Crystal; Theory; Remark; Hole barrier [eV]
LaPb3 on GaN(000-1); ML-r2SCAN with HSE06 band edges; this method failed a lab check; 2.00
tetragonal TiAl₃ (001) contact on tetragonal SnO₂ (100), coincidence cell 2; ML-r2SCAN+rVV10 with HSE06 band edges; this method failed a lab check; 3.43